Estimates for ideal, clean interfaces

- R-3 ZnSnF6(01-12) on R-3 MgPdF6(01-12): ML-predicted r2SCAN+rVV10 interface separation energy 1.07 J/m2
- P6/mmm SrAg5(10-10) on Pm-3m ScAl3(100): ML-predicted r2SCAN+rVV10 interface separation energy 2.02 J/m2
- YSi (001)/Nb4AlC3 (0001): ML-predicted r2SCAN+rVV10 interface separation energy 2.99 J/m2
- Fm-3m ScSb(100) on Pna21 MgGeN2(100): ML-predicted r2SCAN+rVV10 (remark: this method failed a lab check: work of separation) interface separation energy 1.37 J/m2
- V3B4 (001)/AuZn (110): ML-predicted r2SCAN+rVV10 interface separation energy 3.24 J/m2
- VP (10-10)/Cs2HgO2 (001): ML-predicted r2SCAN+rVV10 (remark: this method failed a lab check: work of separation) interface separation energy 0.36 J/m2
- Pm-3m LaCd(111) on Fm-3m Cu(111): ML-predicted r2SCAN+rVV10 interface separation energy 2.25 J/m2
- NiAs (10-11)/GdNbO4 (010): ML-predicted r2SCAN+rVV10 (remark: this method failed a lab check: work of separation) interface separation energy 0.88 J/m2
- Al (110)/PrScO3 (101): ML-predicted r2SCAN+rVV10 (remark: this method failed a lab check: work of separation) interface separation energy 1.67 J/m2
- RuP2 (010)/AgGaSe2 (103): ML-predicted r2SCAN+rVV10 interface separation energy 1.23 J/m2
- ZnSiO3 (110)/SiO2 (110) (I-42d): ML-predicted r2SCAN+rVV10 interface separation energy 1.7 J/m2
- NbO (110)/SnS (100): ML-predicted r2SCAN+rVV10 (remark: this method failed a lab check: work of separation) interface separation energy 0.78 J/m2
- FeCo (110)/NiS (11-20): ML-predicted r2SCAN+rVV10 interface separation energy 3.1 J/m2
- Y5Si3 (10-10)/Mn2Au (001): ML-predicted r2SCAN+rVV10 interface separation energy 2.77 J/m2
- Fm-3m Yb(111) on Fm-3m NaF(100): ML-predicted r2SCAN+rVV10 (remark: this method failed a lab check: work of separation) interface separation energy 0.4 J/m2
- TiAlN2 (001) [rock salt (100)]/LaOS (110): ML-predicted r2SCAN+rVV10 (remark: this method failed a lab check: work of separation) interface separation energy 1.27 J/m2
- ThOS (001)/RuS2 (100): ML-predicted r2SCAN+rVV10 interface separation energy 1.66 J/m2
- TlInSe2 (211)/MgBe2N2 (10-11): ML-predicted r2SCAN+rVV10 interface separation energy 0.45 J/m2
- P4132 Mo3Al2C(100) on I4/mcm BaTe2(112): ML-predicted r2SCAN+rVV10 (remark: this method failed a lab check: work of separation) interface separation energy 1.64 J/m2
- La2Hf2O7 (110)/NaCl (110): ML-predicted r2SCAN+rVV10 interface separation energy 0.57 J/m2
- R-3m Y2C(0001) on Imm2 Cu2SnTe3(101): ML-predicted r2SCAN+rVV10 interface separation energy 1.97 J/m2
- SmRh (100)/Ta5Si3 (110): ML-predicted r2SCAN+rVV10 interface separation energy 5.01 J/m2
- LaInO3 (100)/perovskite CaSnO3 (100): ML-predicted r2SCAN+rVV10 interface separation energy 3.1 J/m2
- P21/c Pd7Se2(001) on Pnma IrGe(001): ML-predicted r2SCAN+rVV10 interface separation energy 2.79 J/m2